Estimates, from a fitted model

Each compound, then its ML-estimated work function [electron volts]
MnB$_{12}$ | 5.0
PtMnO$_2$ (R-3m, No. 166) | 4.9
CsP$_2$Os$_2$ | 1.3
R3 GeP2S6 | 5.3
CsFe2N2 | 2.5
YIr$_6$ | 4.5
Tm$_{0.9}$Ho$_{0.1}$ | 3.1
HoC₆₆ | 4.7
Ce$_{0.9}$Sr$_{0.1}$P$_6$ | 4.2
NdB$_{4.263}$Ga$_{1.827}$ | 3.4
Mo$_{0.7}$W$_{0.3}$C$_{1.007}$ | 5.0
LiYBaF$_6$ | 4.5
Ni$_3$Ga$_2$S$_2$ (R-3m, No. 166) | 4.8
RbMg$_2$As$_2$ | 2.9
Ca$_3$SbAu | 2.9
Mn$_{0.8}$Ba$_{0.2}$Te$_2$ | 4.6